Estimated by a model fitted to DFT

crystal & method & remark & work of separation W_sep [J m⁻²] \\
\hline
Ti₃AlC (110)/TiPtSn (110) junction & estimated r2SCAN+rVV10 & this method failed a lab check: work of separation & 3.86 \\
SrCaGe (001)/CaBr₂ (100) junction & estimated r2SCAN+rVV10 & - & 0.55 \\